| Formula | Space group | System | Functional | Defect formation enthalpy ΔHf [eV] |
|---|---|---|---|---|
| cubic PtAu3 | No. 221 | neutral Pt vacancy, Pt-rich | ML-r2SCAN | 0.5 |
| AgBi2RuO8 | Cmmm | neutral O vacancy, O-rich | ML-r2SCAN | 1.0 |
| cubic Fr2SnCl6 | No. 225 | neutral Cl vacancy, Cl-rich | ML-r2SCAN+rVV10 | 2.7 |
| orthorhombic LaFeO3 | No. 62 | neutral La vacancy, La-rich | ML-r2SCAN+U | 12.0 |
| hexagonal Ba2BeNiO5 | No. 189 | neutral O vacancy, O-rich | ML-r2SCAN+U | 1.1 |
| NaFeS2 | I-42d | neutral Fe vacancy, Fe-rich | ML-r2SCAN+rVV10 | 3.7 |
| tetragonal Ga3Sb4Pd2Ru3 | No. 123 | neutral Ru vacancy, Ru-rich | ML-r2SCAN | 0.2 |
| trigonal Au2O3 | No. 152 | neutral Au vacancy, Au-rich | ML-r2SCAN | 3.1 |
| cubic Ga3B5O12 | No. 230 | neutral B vacancy, B-rich | ML-r2SCAN | 9.7 |
| triclinic K6Cu8ZnMo12O48 | No. 1 | neutral O vacancy, O-rich | ML-r2SCAN | 1.5 |
| AgRhAsO6 | P-31c | neutral O vacancy, O-rich | ML-r2SCAN | 1.8 |
| orthorhombic BaSi2O5 | No. 64 | neutral Si vacancy, Si-rich | ML-r2SCAN | 11.8 |
| monoclinic HfGa8Ag6Se3S4O9 | No. 5 | neutral O vacancy, O-rich | ML-r2SCAN | 4.1 |
| orthorhombic Mg3Au2Ge2 | No. 57 | neutral Mg vacancy, Mg-rich | ML-r2SCAN | 1.1 |
| Zr5ON4 | R-3m | neutral N vacancy, N-rich | ML-r2SCAN | 3.3 |
| tetragonal Ca2Pd7ZnP3 | No. 119 | neutral Zn vacancy, Zn-rich | ML-r2SCAN | 2.4 |
| rhombohedral SrTi4(AsO4)6 | No. 148 | neutral As vacancy, As-rich | ML-r2SCAN | 8.6 |
| tetragonal Tb2NiO2 | No. 139 | neutral O vacancy, O-rich | ML-r2SCAN | 6.5 |
| Sr2CuN | Cmcm | neutral N vacancy, N-rich | ML-r2SCAN | 1.2 |
| hexagonal BaPtIn2 | No. 187 | neutral In vacancy, In-rich | ML-r2SCAN | 1.5 |
| orthorhombic CsBeVO4 | No. 62 | neutral O vacancy, O-rich | ML-r2SCAN | 5.4 |
| rhombohedral Y2Ir5P2 | No. 166 | neutral P vacancy, P-rich | ML-r2SCAN | 3.1 |
| hexagonal Ba3YLu9O18 | No. 176 | neutral O vacancy, O-rich | ML-r2SCAN | 6.8 |
| rhombohedral Y3Fe2Ni7 | No. 166 | neutral Ni vacancy, Ni-rich | ML-r2SCAN | 1.6 |